junction between KTaO<sub>3</sub> and LaSc<sub>0.25</sub>Ga<sub>0.75</sub>O<sub>3</sub> on a (001) KTaO<sub>3</sub> substrate by an ML model of a dielectric-dependent hybrid + spin-orbit coupling (remark: this method failed a lab check) → CBO (LaGa<sub>0.75</sub>Sc<sub>0.25</sub>O<sub>3</sub> relative to KTaO<sub>3</sub>) 2.71 eV
junction between SrHfO<sub>3</sub> and CaHfO<sub>3</sub> on a (001) La<sub>0.5</sub>Bi<sub>0.5</sub>ScO<sub>3</sub> substrate by an ML model of a dielectric-dependent hybrid + spin-orbit coupling (remark: this method failed a lab check) → CBO (CaHfO<sub>3</sub> relative to SrHfO<sub>3</sub>) 0.32 eV
junction between SrGe<sub>0.25</sub>Ti<sub>0.75</sub>O<sub>3</sub> and SrTi<sub>0.75</sub>Hf<sub>0.25</sub>O<sub>3</sub> on a (001) CaZrO<sub>3</sub> substrate by an ML model of a dielectric-dependent hybrid + spin-orbit coupling (remark: this method failed a lab check) → CBO (SrHf<sub>0.25</sub>Ti<sub>0.75</sub>O<sub>3</sub> relative to SrTi<sub>0.75</sub>Ge<sub>0.25</sub>O<sub>3</sub>) -0.03 eV
junction between LaScO<sub>3</sub> and LaLu<sub>0.25</sub>Sc<sub>0.75</sub>O<sub>3</sub> on a (001) BaTiO<sub>3</sub> substrate by an ML model of a dielectric-dependent hybrid + spin-orbit coupling (remark: this method failed a lab check) → CBO (LaSc<sub>0.75</sub>Lu<sub>0.25</sub>O<sub>3</sub> relative to LaScO<sub>3</sub>) 0.15 eV